Estimated by a model fitted to DFT

We ran ML-estimated r2SCAN on the Ta–vacancy pair moving on the Si sublattice in Si (neutral charge state) and found that its migration barrier is 2.2 eV. We ran ML-predicted HSE06 on the Ti_{Ga}–Mn_{Ga} pair in monoclinic Ga2O3 and found that its pairing energy ((Mn_{Ga}–Ti_{Ga})^+ from Mn_{Ga}^0 + Ti_{Ga}^+, positive means attraction) is 0.14 eV. We ran ML-HSE06 on the Lu_{Hf}–I_{O} pair in m-HfO2 and found that its pairing energy ((I_{O}–Lu_{Hf})^2- from I_{O}^- + Lu_{Hf}^-, positive means attraction) is 0.3 eV. When the Zr_{Sn}–C_{Sn} pair in alpha-SnO in P4/nmm, No. 129 is calculated with ML-estimated HSE06, the pairing energy ((C_{Sn}–Zr_{Sn})^2+ from C_{Sn}^2+ + Zr_{Sn}^0, positive means attraction) is 0.28 eV. When the Te_{Si}–Bi_{Si} pair in 4H-SiC in P6_3mc, No. 186 is calculated with estimated HSE06, the pairing energy (Fermi energy at the conduction band edge, positive means attraction) is 0.32 eV. When the Cr_{i}–Vac_{Ga} pair in GaN is calculated with ML-estimated HSE06, the pairing energy (Fermi energy at the conduction band edge, positive means attraction) is 3.51 eV. We ran ML-predicted HSE06 on the Y_{Al}–Fe_{Al} pair in alpha-Al2O3 in R-3c, No. 167 (remark: shallow levels aren't counted) and found that its (+/0) charge transition level above the VBM is 1.27 eV. When Ag on Zr's site next to Mo on Zr's site in monoclinic ZrO2 in P21/c is calculated with ML-predicted HSE06 (remark: shallow levels aren't counted), the (-/2-) charge transition level above the VBM is 3.39 eV.